Estimates for ideal, clean interfaces

1. cubic Nb$_{3}$Sn(110)/orthorhombic TiSi(001) interface: estimated r2SCAN+rVV10 work of separation per unit area 4.1 J/m²
2. hexagonal YGa$_{2}$(11-20)/cubic K$_{2}$SnCl$_{6}$(111) interface: estimated r2SCAN+rVV10 (remark: this method failed a lab check: work of separation) work of separation per unit area 1.1 J/m²
3. trigonal Ta$_{2}$C(0001)/orthorhombic RuB$_{2}$(100) interface: estimated r2SCAN+rVV10 work of separation per unit area 5.3 J/m²
4. orthorhombic IrSi(011)/rutile-type IrO$_{2}$(101) interface: estimated r2SCAN+rVV10 work of separation per unit area 2.4 J/m²
5. cubic TmAu(111)/cubic CaF$_{2}$(111) interface: estimated r2SCAN+rVV10 (remark: this method failed a lab check: work of separation) work of separation per unit area 0.8 J/m²
6. cubic RhSi(111)/cubic CaF$_{2}$(111) interface: estimated r2SCAN+rVV10 (remark: this method failed a lab check: work of separation) work of separation per unit area 0.8 J/m²
7. Cmcm BaPd(010) on Fm-3m LaMg3(111): estimated r2SCAN+rVV10 work of separation per unit area 1.1 J/m²
8. monoclinic Sr$_{2}$B$_{2}$O$_{5}$(001)/monoclinic LaTaO$_{4}$(100) interface: estimated r2SCAN+rVV10 work of separation per unit area 1.9 J/m²